Every entry in this file is a machine-learned estimate of what the listed functional would return, not a calculated or measured result. Some random noise has been added.

ML-predicted HSE06 hybrid DFT predicts the binding energy of the added interstitial for the vacancy-dopant cluster Ge4V in diamond cubic Si (Fd-3m) with manganese at an interstitial site attached (remark: all defects neutral) to be 2.9 eV.
Property: binding energy (positive if they attract) (between neutral defects); system: a defect pair of Be at the Ge position and the Ru interstitial (Be_Ge–Ru_i) in zinc-blende Si0.5Ge0.5 (an ordered alloy); ML-predicted HSE06 hybrid DFT value: about 2.03 eV.
ML-predicted HSE06 hybrid DFT binding energy (positive if they attract) (between neutral defects) for the Ca–Sr complex (Ca_Ge–Sr_Ge) in diamond-cubic germanium: 2.74 eV.
What does ML-predicted HSE06 hybrid DFT give for the binding energy E_b (neutral defects, positive means attraction) of the complex formed by a S interstitial defect and a substitutional Al impurity in diamond cubic Si? about 0.45 eV.
ML-predicted HSE06 hybrid DFT puts the total vacancy-dopant binding energy for a vacancy with one As and two Sb on neighbouring lattice sites in diamond cubic Si (Fd-3m) (remark: all defects neutral) at about 4.6 eV.
For a system consisting of the Sn3SeV cluster in diamond-cubic Ge (Fd$\bar{3}$m, no. 227) (remark: all defects neutral), the ML-predicted HSE06 hybrid DFT cumulative binding energy is 3.7 eV.
If ML-predicted HSE06 hybrid DFT is used for the Mg(Ge)-Ni(Ge) complex in α-germanium, the resulting E_b (neutral defects, > 0 is attractive) is 1.1 eV.
Q: What is the ML-predicted HSE06 hybrid DFT complex binding energy (neutral pair from neutral constituents, positive if bound) for P on Si's site next to interstitial Co in zinc-blende SiGe (F-43m, an ordered alloy)? A: about 0.94 eV.
[ML-predicted HSE06 hybrid DFT] The incremental binding energy (separate cluster and interstitial minus the combined complex, all neutral) for a single nickel interstitial trapped by a vacancy whose nearest neighbours include one Al in diamond-cubic germanium is 2.7 eV.
Based on ML-predicted HSE06 hybrid DFT, the binding energy of the complex (neutral pair from neutral constituents, energy cost of separating the pair) for a silver interstitial next to substitutional sulfur (Ag$_\text{i}$–S$_\text{Ge}$) in diamond-cubic germanium is estimated at 1.1 eV.
The binding energy (neutral defects, > 0 is attractive) for a substitutional P dopant paired with an interstitial Nb atom in diamond cubic Si (Fd-3m), according to ML-predicted HSE06 hybrid DFT, is 0.4 eV.
With ML-predicted HSE06 hybrid DFT, the interstitial-to-cluster binding energy for elemental silicon-I containing the Co_i defect attached to a vacancy with four Ge on neighbouring lattice sites (remark: all defects neutral) is 3.2 eV.
The predicted binding energy (positive if they attract) (between neutral defects) for a vanadium interstitial defect paired with a substitutional Se impurity at the Si site in zincblende Si0.5Ge0.5 (F-43m, modeled as an ordered alloy), using ML-predicted HSE06 hybrid DFT, is 0.6 eV.
